## trigonal NiPtTe2 (space group #156)
ML-r2SCAN+rVV10 results
optical absorption per unit volume of a small spherical particle in water between 700 and 1350 nm: 5.2 μm²/μm³

## Sc2CoZnAl10 (space group P4/mmm)
ML-DFT (r2SCAN) results
optical absorption per unit volume of a small spherical particle in water between 700 and 1350 nm: 4.5 μm²/μm³

## tetragonal CoCuAg (space group #107)
ML-DFT (r2SCAN) results
optical absorption per unit volume of a small spherical particle in water between 700 and 1350 nm: 4.0 μm²/μm³

## monoclinic Ga5SbSe4 (space group #12)
ML-r2SCAN+rVV10 results
optical absorption per unit volume of a small spherical particle in water between 700 and 1350 nm: 7.0 μm²/μm³

## monoclinic Sc15Co12Cu2Pt (space group #8)
ML-DFT (r2SCAN) results
optical absorption per unit volume of a small spherical particle in water between 700 and 1350 nm: 5.6 μm²/μm³

## triclinic BiCu2O4 (space group #2)
ML-DFT (r2SCAN) results
optical absorption per unit volume of a small spherical particle in water between 700 and 1350 nm: 6.3 μm²/μm³

## tetragonal Ba4P8PdPt3 (space group #123)
ML-DFT (r2SCAN) results
optical absorption per unit volume of a small spherical particle in water between 700 and 1350 nm: 7.6 μm²/μm³

## rhombohedral Co3Os4 (space group #166)
ML-DFT (r2SCAN) results
optical absorption per unit volume of a small spherical particle in water between 700 and 1350 nm: 2.2 μm²/μm³

## tetragonal Ca4TmS5 (space group #139)
ML-DFT (r2SCAN) results
optical absorption per unit volume of a small spherical particle in water between 700 and 1350 nm: 21 μm²/μm³

## trigonal LaNb12Zn2Te (space group #143)
ML-DFT (r2SCAN) results
optical absorption per unit volume of a small spherical particle in water between 700 and 1350 nm: 3.7 μm²/μm³

## tetragonal Ca2SiN2 (space group #115)
ML-DFT (r2SCAN) results
optical absorption per unit volume of a small spherical particle in water between 700 and 1350 nm: 14 μm²/μm³

## tetragonal Mg2Rh4GaB (space group #123)
ML-DFT (r2SCAN) results
optical absorption per unit volume of a small spherical particle in water between 700 and 1350 nm: 7.3 μm²/μm³

## rhombohedral SrSRh (space group #166)
ML-DFT (r2SCAN) results
optical absorption per unit volume of a small spherical particle in water between 700 and 1350 nm: 7.5 μm²/μm³

## hexagonal Ti3Ta2Ag3 (space group #189)
ML-DFT (r2SCAN) results
optical absorption per unit volume of a small spherical particle in water between 700 and 1350 nm: 4.1 μm²/μm³

## cubic Mn2ScGe (space group #225)
ML-DFT (r2SCAN) results
optical absorption per unit volume of a small spherical particle in water between 700 and 1350 nm: 6.2 μm²/μm³

## orthorhombic Nb2Ni21B6 (space group #42)
ML-DFT (r2SCAN) results
optical absorption per unit volume of a small spherical particle in water between 700 and 1350 nm: 4.2 μm²/μm³